Rough figures, taken from calculations and perturbed at random.

When Ca on Y's site next to Ge on Y's site in cubic Y2O3 (Ia-3) is treated with approximate r2SCAN, the metastable (0/-) acceptor level above the valence band is 3.64 eV.
What does approximate PBE0 give for the metastable (0/-) acceptor level above the valence band of O on N's site next to Y on Al's site in wurtzite AlN (P63mc)? about 5.45 eV.
For reference, the approximate HSE06 association energy (neutral defects, positive = bound) for a S–N defect pair (S_O–N_O) in quartz (silica) (P3₂21) is about 0.7 eV.
Within approximate r2SCAN, the E_seg (from bulk Si) for Al replacing Ge or Si at the interface between Si₀.₇₅Ge₀.₂₅ and the Si(001) substrate (0.84×10¹⁴ per cm²) (remark: the alloy is an ordered stand-in) comes to -0.12 eV.
The table lists the approximate HSE06 association energy (E_F at midgap, positive = bound) for a Si–Si defect pair (Si_N–Si_N) in beta-silicon nitride (P6₃/m) as 2.94 eV.
The approximate r2SCAN prediction for the (+/0) donor level above the valence band of a Sn–N defect pair (Sn_Ga–N_O) in monoclinic gallium oxide is 1.09 eV.
This section concerns Fe_Al, Fe_Ga or Fe_In at the In₀.₅Al₀.₅P/In₀.₅Ga₀.₅P(001) interface (1.55×10¹⁴ per cm²), whose ΔE (substituting for In in bulk In₀.₅Ga₀.₅P, relative to the main interface site) in approximate r2SCAN is 0.0 eV.
For a system consisting of interstitial Mo diffusion in ordered In₀.₅Ga₀.₅As (P-4m2, ordered zinc-blende, 2+ charge state, unpaired electrons: 2) (remark: The search reached its limit of time before it had tried every likely hop, so a lower path is likelier than usual; If the spin changes on the way, to 4 unpaired electrons, the barrier in r2SCAN could be as low as 0.62 eV; If the spin changes on the way, to 4 unpaired electrons, the barrier in HSE06 could be as low as 0.62 eV), the approximate r2SCAN migration energy barrier E_m parallel to the (0 0 1) plane is 0.89 eV.
The approximate r2SCAN functional places the highest transition-state energy among solute hops for Cu migration by the vacancy mechanism in BeO (P63mc, wurtzite, on Be's site, paired with a vacancy of Be, charge -2, unpaired electrons: 1) at about 1.1 eV.
The predicted E_v(In₀.₈₇₅Al₀.₁₂₅As) - E_v(In₀.₆₂₅Ga₀.₃₇₅As) for the Al₀.₁₂₅In₀.₈₇₅As/Ga₀.₃₇₅In₀.₆₂₅As heterojunction on a (001) In₀.₉₃₇₅Ga₀.₀₆₂₅As substrate, using approximate HSE06 + SOC, is about -0.1 eV.
Within the approximate HSE06 approximation, the energy difference ΔE for Ge-site substitution in the first Ge atomic layer, measured from the main interface site for S in place of Ge or Si at the interface of Ge on Si(110) (1.59×10¹⁴ per cm²) takes the value about -0.03 eV.
